Surrogate-model predictions

monoclinic hafnium(IV) oxide in P2₁/c, No. 14, Ta_Hf–W_Hf | surrogate hybrid DFT (HSE06) (remark: shallow levels aren't counted) | (2-/3-) level relative to the valence band maximum: 5.52 eV
β-trisilicon tetranitride, Y_Si–Hᵢ | ML-estimated hybrid DFT (HSE06) | association energy (energy cost of separating the pair) for Y_Si′ + Hᵢ′ → (Y_Si–Hᵢ)′′: -0.19 eV
monoclinic ZrO2 in P21/c, Ge on Zr's site next to interstitial Be | surrogate hybrid DFT (HSE06) | association energy (energy cost of separating the pair) for Ge_Zr× + Beᵢ•• → (Ge_Zr–Beᵢ)••: 0.66 eV
Cu2O in Pn-3m, Ru migration by the interstitial mechanism, cuprite, charge +1 | ML-DFT (r2SCAN) | migration barrier: 0.88 eV